# Learned estimates of DFT results for materials that may not exist

Calculations on CrInCaSe4 [Imma] (carriers: electrons) with ML-HSE06 with spin-orbit coupling where it matters, over all directions yield an electron effective mass m* of 0.46 mₑ.
Calculations on ZnRb2H4 [Pnma] with ML-r2SCAN yield an electron effective mass m* of 0.72 mₑ.
Calculations on FeV3N6O24 [R3] with ML-r2SCAN+U yield an electron effective mass m* of 14.2 mₑ.
With ML-r2SCAN+rVV10, we obtain for Zr2Tl2GeSe6 [C2/m] an electron effective mass m* of 0.78 mₑ.